# Surrogate-model predictions for possibly hypothetical materials (not first-principles results)

When pyrochlore Hg2Ta2O7 is calculated with ML-r2SCAN, the hole mass is 2.32 m_e. We ran ML-r2SCAN on Cs2SbAs3O12 (R-3m) and found that its hole mass is 3.7 m_e. When the crystalline Ti3MoN4–a-HfO2 interface is calculated with ML-r2SCAN (remark: a learned potential made the glass; this method failed a lab check), the effective work function is 3.76 eV. We ran ML-r2SCAN+rVV10 with HSE06 band edges on rhombohedral Sr3P2O8 (0001)/orthorhombic Ca3SiO (110) and found that its valence offset (film less substrate) is -5.41 eV. When TaNbCu12Pd18 (P4mm) is calculated with ML-r2SCAN, the predicted band gap is 0.00 eV. When amorphous Al41Zr29Pb21Sc9 oxide is calculated with ML-r2SCAN+rVV10 (remark: a learned potential made the glass), the formation energy is -3.08 eV/atom. We ran ML-r2SCAN and r2SCAN+rVV10 on Na2Pb3ZrTe6 (C2/m) and found that its electronic permittivity is 13.4. When the (100) surface of NaZrSe2 (I41/amd) is calculated with ML-r2SCAN, the work function is 3.21 eV. When Ge (111) with a Eu overlayer is calculated with ML-r2SCAN with HSE06 band edges (remark: this method failed a lab check), the electron barrier is 0.51 eV. We ran ML-r2SCAN+rVV10 on W5Si3-structured Mo5Si3 (101) with a NiAl (110) overlayer (remark: this method failed a lab check) and found that its work of separation is 3.51 J/m². We ran an ML model of a dielectric-dependent hybrid + SOC on the CaxPb1−xHfO3 (x = 0.5)/PbSnO3 heterojunction, pseudomorphic on Ca0.5Pb0.5HfO3(001) (remark: this method failed a lab check) and found that its electron barrier from the first layer into the second is -1.83 eV. When CsSrSi2NH6F22 (P1) is calculated with ML-r2SCANh, the electronic permittivity is 1.86. When the crystalline CaZrN2–a-Al2O3 interface, with 4.5 interfacial O atoms per nm² is calculated with ML-r2SCAN (remark: a learned potential made the glass; this method failed a lab check), the effective work function is 4.09 eV. When a (10-1)-oriented surface of Pd7Au4Bi (P-1) is calculated with ML-RPBE, the surface energy is 0.80 J/m². When amorphous Si66N34 at 2.488 g/cm³ is calculated with ML-r2SCAN (remark: a learned potential made the glass), the static dielectric constant is 12.9. When a (0001)-oriented surface of FeGeO3 (iron metagermanate) (R-3) is calculated with ML-RPBE, the adsorption energy of H by RPBE is 0.42 eV. We ran ML-r2SCAN+rVV10 on Pt2InSe3 (P-3m1) and found that its bulk modulus is 61 GPa. When Ga2AsSb (001) with a PtAl2 overlayer is calculated with ML-r2SCAN, the interface energy is 0.85 J/m². We ran ML-r2SCAN on CaMn30Cu2O35 (Cmmm) and found that its shear modulus is 60 GPa. We ran ML-r2SCAN on CaTi2Te5 (C2/m) and found that its predicted band gap is 0.00 eV. When Si (110) with a Co2Si overlayer, with Se segregated at the interface is calculated with ML-r2SCAN, the interface energy is 0.59 J/m². When MgPt2Zn3 (P6/mmm) is calculated with ML-r2SCAN, the predicted band gap is 0.00 eV. We ran ML-r2SCAN on amorphous SiO2/HfO2 with an oxide layer of 75% Ta and 25% Hg (remark: a learned potential made the glass; this method failed a lab check; the HfO2 is largely crystalline) and found that its threshold shift is -0.520 V. When ScMg9Zn3Sb3S13 (R3) is calculated with ML-HSE06, the formation energy is -1.26 eV per atom.